# Surrogate-model predictions (not first-principles results)

Calculations on Na6Pb2O7 (space group P-1) with ML-r²SCAN yield a frequency of the highest phonon mode of 604 cm^-1.